Estimates for ideal, clean interfaces

| Crystal | Method | Remark | Interface separation energy [J m⁻²] |
|---|---|---|---|
| film of Bi(0001) on ReO3(110) (rhenium trioxide type) | surrogate r²SCAN+rVV10 | this method has passed no lab check, and failed one on pairs that react | 0.4 |
| film of Sn(100) on Sr-terminated SrHfO3(101) (orthorhombic perovskite type) | surrogate r²SCAN+rVV10 | this method failed a lab check: a work of adhesion's change between two substrates | 0.78 |